Approximate values: calculated results with some random noise added.

Question: For scandium in silver at 550 K, what is the free energy of segregation to grain boundaries in approximate r²SCAN? Answer: about -0.24 eV.
Using approximate HSE06, we find that the transition level below conduction band (0/-1) for a nearest-neighbor Cl(S)–H(i) pair in 2H-WS2 is 0.4 eV.
Note on P substituting for Ge or Si at the Ge/Si(001) heterointerface (1.69 x 10^14 cm^-2): partition energy (inside Ge less inside Si) with approximate r²SCAN is about 0.41 eV.
Entry for Ge vacancy in diamond-cubic Ge (Fd-3m): approximate r²SCAN transition level above valence band (0/-1) = about 0.36 eV.
Within approximate HSE06, the transition level below conduction band (+2/+1) for a nearest-neighbor Sc(Zr)–V(O) pair in monoclinic ZrO2 (P21/c) comes to about 5.29 eV.
The approximate HSE06 result for the binding energy (positive if they attract) (between neutral defects) of La on Al's site next to Zn on Al's site in α-Al2O3 (R-3c) is 0.34 eV.
Density functional theory with approximate r²SCAN (VASP, relaxed, spin orbit: False) puts the shift of the electron barrier for an atom of antimony inserted among 3 Ti and 5 Si neighbours in a void of the amorphous Ti0.50Si0.50 contact film on Si (sample no. 11, site no. 1) at -0.14 eV.
Applied to a nearest-neighbor F(O)–N(O) pair in beta-Ga2O3 (C2/m), approximate HSE06 gives the transition level below conduction band (+1/0) as 2.45 eV.
If you need the segregation energy (from the interior of InP) for N replacing As or P at the interface of In0.5Ga0.5As grown on InP(001) (1.43 x 10^14 cm^-2), approximate HSE06 gives about -0.03 eV.
Property: binding energy (positive if they attract) (between neutral defects); system: a nearest-neighbor F(C)–Mg(Si) pair in 4H-SiC; approximate HSE06 value: 5.16 eV.
If you need the binding energy (positive if they attract) (Fermi level at the valence band's top) for Hf on Si's site next to interstitial Cu in α-quartz SiO2 (P3221), approximate HSE06 gives 0.90 eV.
Approximate HSE06 | a nearest-neighbor P(Si)–F(i) pair in 4H-SiC (P63mc) | binding energy (positive if they attract) (between neutral defects) | about 3.62 eV
The approximate HSE06 + SOC result for the electron barrier from the first layer into the second of the Al0.875In0.125P/AlP0.6875As0.3125 heterojunction on GaP(001) is about -0.04 eV.
For a system consisting of a nearest-neighbor Sr(Hf)–Ta(Hf) pair in polar orthorhombic HfO2 (Pca21) (remark: the host may rearrange around Sr_Hf–Ta_Hf(+1)), the approximate HSE06 metastable transition level below conduction band (+1/0) is about 4.61 eV.
The metastable transition level below conduction band (-1/-2) that approximate HSE06 assigns to a nearest-neighbor F(O)–V(Ge) pair in quartz-type GeO2 (remark: F_O–v_Ge can rearrange into a lower defect) is about 0.51 eV.
